The following values are all machine-learning estimates of the named functional's results, rather than calculations or measurements. Some random noise has been added.

We consider the In(101)/BaWO4(001) (scheelite structure) interface with 13.2 atoms/nm² of P (remark: not checked against measurements), for which the estimated r2SCAN relaxed separation energy per unit area is 0.0 J/m2.
Estimated r2SCAN predicts the solute segregation energy (energy with the dopant at its preferred interface site less that with it in the semiconductor) for a single N atom replacing Si at the junction of amorphous SiO2 and Si(001) (remark: an idealized interface; a learned potential made the glass) to be about -2.3 eV.
According to estimated r2SCAN+rVV10, the separation energy per unit area (after relaxation, impurity kept on the side that minimizes the energy) for W(110) on anti-CdI2-type Nb2C(0001) with 4.7e14 F atoms per square centimetre where the two meet (remark: this method has passed no lab check, and failed one on pairs that react) equals 2.6 J/m2.
The table lists the estimated HSE06 binding energy (separated minus paired, all defects neutral) for a substitutional Co atom and a substitutional Mn atom on neighbouring sites in germanium as about 0.91 eV.
The segregation energy (negative when the best interface site is more stable than a site inside the semiconductor) for the Pt_i defect at the Ti2Cu3/Si(001) interface (remark: an idealized interface), according to estimated r2SCAN, is -3.39 eV.
Our estimated r2SCAN estimate of the segregation energy (energy change on moving the dopant from inside the semiconductor to its most stable interface site) for Ag at an interstitial site at the Hf3Ge2/Si(001) interface (remark: an idealized interface) is about -1.3 eV.
With the estimated r2SCAN+rVV10 functional, the relaxed work of separation (cost per unit area of detaching the film, with the impurity on the more favourable face) for Sn(100)/fluorite-type CoSi2(110) with an amount of F equivalent to 1 ML between film and substrate (remark: this method has passed no lab check, and failed one on pairs that react) works out to 0.48 J/m2.
For an extra S atom between lattice sites at the interface of Er on Si(110) (remark: an idealized interface), we find the estimated r2SCAN best-site segregation energy to be about -3.7 eV.
Estimated r2SCAN puts the relaxed work of adhesion for Cu(111) deposited over F impurities at 1.0e15 cm⁻² on ZrO2-ended cubic perovskite-type BaZrO3(001) (remark: not checked against measurements) at about 0.9 J/m2.
The table lists the estimated r2SCAN relaxed separation work for the CuPd(110)/rutile-type GeO2(110) interface after the addition of B at 0.38 monolayer coverage (remark: not checked against measurements) as 1.3 J/m2.
